amorphous Zr77Hf19Ba4 oxide | ML-r²SCAN+rVV10 (remark: a learned potential made the glass) | density 6.24 g/cm³